Estimates, from a fitted model

# ML-estimated zero-frequency dielectric constant; ML-estimated thermal conductivity λ [W/mK]
SeF4 [P212121]: 7.2, 1.28
Ca4P2S [I4/mmm]: 20.9, 2.31
Ba10V7AgO28: 12.6, 1.40
KBa2BCl2O3: 7.8, 1.36
RbGdP2H2CS7: 8.3, 1.11
Mg5PB3O12: 7.2, 4.07
Cs16Zn3C3Se4N2O14 [P21/m]: 8.0, 0.57
Sr2CuSi2O7: 7.9, 3.29